Predictions of a model fitted to DFT for known or invented materials.

Calculations on NiMnRhO6 (C2/c) with ML-r2SCAN+U yield an estimated bandgap energy of 0.0 eV.